Estimated by a model fitted to DFT

anti-ThCr2Si2-type Gd2BiO2(001) with a tetragonal Pd4Se(110) overlayer
functional: surrogate r²SCAN+rVV10
work of separation: 3.34 J/m²

orthorhombic Pb2OClF(010) with a rhombohedral SrCN2(01-12) overlayer
functional: surrogate r²SCAN+rVV10
work of separation: 0.39 J/m²

hexagonal Mg(0001) with a tetragonal Ta2Se(001) overlayer
functional: surrogate r²SCAN+rVV10
work of separation: 0.58 J/m²

trigonal ZrSe2(0001) with a hexagonal Ru7B3(0001) overlayer
functional: surrogate r²SCAN+rVV10
remark: this method failed a lab check: work of separation
work of separation: 1.91 J/m²

P4/mmm MnPt(110) on P-421m BaS3(100)
functional: surrogate r²SCAN+rVV10
remark: this method failed a lab check: work of separation
work of separation: 2.05 J/m²

trigonal CaZn2P2(10-11) with an orthorhombic ScGe(001) overlayer
functional: surrogate r²SCAN+rVV10
remark: this method failed a lab check: work of separation
work of separation: 1.13 J/m²

Pm-3m HfRu(100) on Pnma Co2Si(001)
functional: surrogate r²SCAN+rVV10
work of separation: 4.73 J/m²

cubic LaH2(111) with a tetragonal NbAs(001) overlayer
functional: surrogate r²SCAN+rVV10
work of separation: 2.67 J/m²